Estimates, from a fitted model

# ML-estimated energy gap [eV]; ML-estimated isotropic shear modulus [GPa]; ML-estimated bulk modulus [GPa]; ML-estimated Debye temperature [kelvins]
Cu2GeSe4Sn is 1.22, 22, 49.2, 230
GaGeNSrZn is 0.90, 50, 75, 340
Bi1.84In0.16Te2Se is 0.36, 19, 39.9, 160
As5IO7 is 3.16, 16, 22.8, 230
ZnO0.4Te0.6 is 1.51, 27, 70, 250
Ba3Nd2O9Te is 4.06, 59, 127, 390
BaO3 is 3.66, 25, 60, 290
I12MoSe2 (Fdd2, No. 43) is 1.07, 5.6, 10.6, 100
Cs2Nd0.95Eu0.05O3 is 2.84, 18, 46.8, 210
CsEuO3Pd is 1.85, 32, 73, 250
CuLaSeTe is 1.09, 29, 60, 230
Bi0.96Na0.04FeO3 is 2.22, 43, 110, 320
W0.98Mo0.02Se2 is 1.56, 37, 50, 230
YAs0.92P0.08O4 is 5.93, 60, 143, 490
SnTe4Tl2Zn is 0.68, 12, 21.5, 140
Al2GeS6Sr is 3.40, 22, 40.5, 310